ML estimates (not simulated directly)

[ML-r²SCAN+rVV10] orthorhombic HfGeTe4(021) slab in Cmc2_1: surface energy per unit area = 0.28 J m-2